Estimated by a model fitted to DFT

Within estimated DFT-HSE06, a Cu–Cu defect pair (Cu_i–Cu_i) in α-quartz silicon(IV) oxide is found to have an E_bind (Cu_i (q = +1) + Cu_i (q = +2) ⇌ (Cu_i–Cu_i) (q = +3), energy released on pairing) of -1.39 eV.